Surrogate-model predictions

Pnnm FeAs2 (010) covered by P42/mnm IrO2 (101) by ML-r2SCAN+rVV10 (remark: this method failed a lab check: work of separation) -> work of separation 1.73 J/m²
HfGeO4 (001)/Cu (001) interface by ML-r2SCAN+rVV10 (remark: this method failed a lab check: a work of adhesion's change between two substrates) -> work of separation 1.05 J/m²